{"compound": "Cu-Ga-Al compound CuGa2Al6", "space_group": "#71", "method": "ML-r2SCAN", "absorptive part of the interband relative permittivity at 0.5 eV": 43.4}
{"compound": "scandium copper nickel arsenide Sc2Cu6Ni6As7", "space_group": "#59", "method": "ML-r2SCAN", "absorptive part of the interband relative permittivity at 0.5 eV": 64}
{"compound": "Fe-Co-Pd compound FeCo3Pd2", "space_group": "#123", "method": "ML-r2SCAN", "absorptive part of the interband relative permittivity at 0.5 eV": 69}
{"compound": "dysprosium antimonide Dy2Sb5", "space_group": "#11", "method": "ML-r2SCAN", "absorptive part of the interband relative permittivity at 0.5 eV": 34.2}